Surrogate-model predictions

## hexagonal PdTe (10-10) grown on orthorhombic Cr3C2 (101)
surrogate r2SCAN+rVV10 results
work of interfacial separation: 2.17 J m-2

## hexagonal NbN (10-11) grown on monoclinic As2S3 (010)
surrogate r2SCAN+rVV10 results
remark: this method failed a lab check: work of separation
work of interfacial separation: 2.84 J m-2

## Pm-3m YB6(111) on I4/mcm Nb5Si3(110)
surrogate r2SCAN+rVV10 results
work of interfacial separation: 3.09 J m-2

## tetragonal TiH2 (101) grown on tetragonal MoSi2 (001)
surrogate r2SCAN+rVV10 results
work of interfacial separation: 2.43 J m-2

## cubic Nb3Ge (110) grown on cubic Pd16S7 (110)
surrogate r2SCAN+rVV10 results
work of interfacial separation: 4.53 J m-2

## hexagonal Ti (10-11) grown on α2-Ti3Al (20-21)
surrogate r2SCAN+rVV10 results
work of interfacial separation: 4.65 J m-2

## tetragonal Hf3Te2 (001) grown on cubic AcH2 (110)
surrogate r2SCAN+rVV10 results
work of interfacial separation: 0.86 J m-2

## fcc Pt (110) grown on cubic PtP2 (110)
surrogate r2SCAN+rVV10 results
remark: this method failed a lab check: work of separation
work of interfacial separation: 4.32 J m-2

## tetragonal Nb4O5 (100) grown on cubic TiRu (100)
surrogate r2SCAN+rVV10 results
work of interfacial separation: 4.04 J m-2

## I4/mmm HfH2(101) on P212121 BaGeO3(001)
surrogate r2SCAN+rVV10 results
remark: this method failed a lab check: work of separation
work of interfacial separation: 0.95 J m-2

## Pnma PtSi(011) on I4/mmm MoSi2(001)
surrogate r2SCAN+rVV10 results
work of interfacial separation: 2.35 J m-2

## fcc Pt (111) grown on monoclinic LuNbO4 (010)
surrogate r2SCAN+rVV10 results
remark: this method failed a lab check: work of separation
work of interfacial separation: 0.78 J m-2